| crystal | symmetry | case | method | remark | result |
|---|---|---|---|---|---|
| Nb12IrGe3 | Pmmm | (001) surface plane | ML-BEEF-vdW, on RPBE's structures | - | BEEF-vdW hydrogen adsorption energy E_ads -0.88 eV |
| monolayer HfSe2 on Pt3Sn(111) | - | - | ML-r2SCAN+rVV10 | - | unrelaxed separation energy per unit area 0.82 J m⁻² |
| RhPtO4 | P2/c | (001) surface plane | ML-r²SCAN | - | surface energy γ 1.59 J m⁻² |
| Au (111)/Pd2Si (10−11) (Fe2P structure) stack | - | - | ML-r2SCAN+rVV10 | this method failed a lab check | ideal work of separation 2.29 J m⁻² |